Predictions of a model fitted to DFT for real and hypothetical materials (not first-principles results).

We ran ML-r2SCAN with HSE06 band edges on β-Ga2O3(001) contacted by K (remark: this method failed a lab check) and found that its electron barrier is 0.02 eV.

We ran ML-DFT-r2SCAN on ScY2La2 (P4/mbm) and found that its energy of formation is 0.06 eV per atom.